Surrogate-model predictions (not first-principles results)

[ML-r2SCAN with HSE06's shift] non-crystalline SiO2-Al2O3-GeO2 (20.5 mol% Al2O3 and 9.6 mol% GeO2, balance SiO2) (remark: a learned potential made the glass; this method failed a lab check): estimated Tauc-plot optical bandgap = 5.73 eV
[ML-r²SCAN] Gd5HfGe5AsO9 (#156): formation energy per atom = -2.56 eV per atom
[ML-RPBE] Ag8Au2Sn (#12), (20-1)-oriented surface: energy of nitrogen adsorption with the revised Perdew–Burke–Ernzerhof (RPBE) functional = 2.13 eV
[ML-HSE] gadolinium metaborate (GdB3O6) (#146): estimated bandgap energy = 6.92 eV
[ML-HSE06 with spin–orbit coupling] In0.1875Al0.8125As0.625P0.375/Si, pseudomorphic on Si0.25Ge0.75(001) (remark: this method failed a lab check): valence band offset ΔE_v (positive if lower in the second layer) = -0.39 eV
[ML-r²SCAN] SnSi2N2 (#36), at 300 K: monoisotopic lattice thermal conductivity = 41 W/m-K
[ML-r²SCAN] Sc2MgAl (I4/mcm): plasma energy = 2.80 eV
[ML-r²SCAN] Ta3Nb2Sn4Ge5Au6 (#1), neutral germanium vacancy (VGe), Ge-rich: formation enthalpy = 1.72 eV
[ML-vdW-DF3-opt2] Pb2SnAs2 (#166): formation energy per atom = -0.04 eV per atom
[ML-r2SCAN+rVV10] ML PtS2 on a Sb(0001) electrode: work of separation without relaxation = 0.26 J/m2
[ML-r2SCAN+rVV10] tetragonal TiAl3(001) on a cubic C(111) substrate (remark: this method failed a lab check): work of separation (WoS) = 6.12 J/m2
[ML-r²SCAN] ScZrZn4Si2 (Amm2): plasma energy = 3.61 eV
[ML-r²SCAN] MgInAlO4 (#10): estimated bandgap energy = 3.27 eV
[ML-r2SCAN+U] CrInBO6 (P21/c), (10-1) surface: surface energy γ = 0.54 J/m2
[ML-r²SCAN] Ba3RhIn3Si2 (#189): estimated bandgap energy = 0.00 eV
[ML-HSE06 on a learned potential's paths] Eu2Sn2O7 (Fd-3m), O migration by the vacancy mechanism, charge: -2, path: the easiest: migration energy = 0.76 eV